Machine-learning estimates, not calculations

monoclinic HfO2 (P21/c), Be on Hf's site next to Lu on Hf's site
functional: surrogate HSE06 hybrid DFT
pairing energy (Fermi energy at the conduction band edge, positive means attraction): -0.15 eV

InGaZnO₄ (P2/m), N at the O position paired with Sc at the Zn position, ordered alloy structure
functional: ML-HSE06 hybrid DFT
pairing energy (N_{O}⁵⁺ + Sc_{Zn}⁺ ⇌ (N_{O}–Sc_{Zn})⁶⁺, positive means attraction): -2 eV